# Approximate values from a learned model (not first-principles results)

Formula, Method, Remark, Barrier height for holes going from SrSn0.75Ti0.25O3 to SrZr0.25Ti0.75O3 [eV]
"SrTi0.25Sn0.75O3–SrTi0.75Zr0.25O3 heterointerface, (001) orientation, at the in-plane lattice constant of Sr0.5Ca0.5Hf0.25Sn0.75O3", an ML model of a dielectric-dependent hybrid with spin–orbit coupling, this method failed a lab check, -0.50